Values estimated by a neural network for known or invented materials (not simulated directly):

compound, theory, remark, tensile modulus [GPa]
NiWTiP glass (atomic ratio Ni:W:Ti:P = 44:31:21:4), ML-r²SCAN, a learned potential made the glass; the modulus is about 15% above a fully relaxed glass's, 156
amorphous Sn18Hf8.2W5.4O68.5, ML-r2SCAN+rVV10, a learned potential made the glass, 111
amorphous Ta15.8Ti10.2Sr6.9O67, ML-r2SCAN+rVV10, a learned potential made the glass, 86
TaFeSn glass (atomic ratio Ta:Fe:Sn = 66:29:5), ML-r²SCAN, a learned potential made the glass; the modulus is about 15% above a fully relaxed glass's, 137
amorphous AgGeTe (atomic ratio Ag:Ge:Te = 45:10:45), ML-r2SCAN+rVV10, a learned potential made the glass, 36
FeTaP glass (atomic ratio Fe:Ta:P = 62:16:22), ML-r²SCAN, a learned potential made the glass; the modulus is about 15% above a fully relaxed glass's, 157
amorphous Si27Bi7.6O65.4, ML-r2SCAN+rVV10, a learned potential made the glass, 56
amorphous GeSbTeSe (atomic ratio Ge:Sb:Te:Se = 18:14:20:48), ML-r2SCAN+rVV10, a learned potential made the glass, 17
amorphous AsSbTe (atomic ratio As:Sb:Te = 35:40:25), ML-r2SCAN+rVV10, a learned potential made the glass, 27
amorphous Al60Mo18Si12W10 oxide, ML-r2SCAN+rVV10, a learned potential made the glass, 91
"amorphous HfH (atomic ratio Hf:H = 51:49, density 2.651 g/cm³)", ML-r2SCAN+rVV10, a learned potential made the glass, 160
amorphous SiAsSbS (atomic ratio Si:As:Sb:S = 7:9:12:72), ML-r2SCAN+rVV10, a learned potential made the glass, 14
"amorphous BPN (atomic ratio B:P:N = 63:17:20, density 3.137 g/cm³)", ML-r2SCAN+rVV10, a learned potential made the glass, 469
amorphous Lu18.4La14.8Ti4.7Al1.2O60.9, ML-r2SCAN+rVV10, a learned potential made the glass, 99
InMoWNi glass (atomic ratio In:Mo:W:Ni = 42:35:13:10), ML-r²SCAN, a learned potential made the glass; the modulus is about 15% above a fully relaxed glass's, 90
FeHfSiB glass (atomic ratio Fe:Hf:Si:B = 38:35:8:19), ML-r²SCAN, a learned potential made the glass; the modulus is about 15% above a fully relaxed glass's, 144
amorphous La72Mg28 oxynitride with 48% N, ML-r2SCAN+rVV10, a learned potential made the glass, 73
amorphous Ti27.3Hf6O66.7, ML-r2SCAN+rVV10, a learned potential made the glass, 129
amorphous Zr75Nb18Bi7, ML-r²SCAN, a learned potential made the glass; the modulus is about 15% above a fully relaxed glass's, 68
amorphous Hf17.5Ta12.2Zr1.6O68.7, ML-r2SCAN+rVV10, a learned potential made the glass, 127
amorphous Ba25.3Si14.3Y2.5O57.8, ML-r2SCAN+rVV10, a learned potential made the glass, 50
"amorphous ZrCN (atomic ratio Zr:C:N = 8:76:16, density 2.617 g/cm³)", ML-r2SCAN+rVV10, a learned potential made the glass, 315
amorphous Al59Zr29Hf12 oxynitride with 29% N, ML-r2SCAN+rVV10, a learned potential made the glass, 160
amorphous GaBTe (atomic ratio Ga:B:Te = 10:77:13), ML-r2SCAN+rVV10, a learned potential made the glass, 125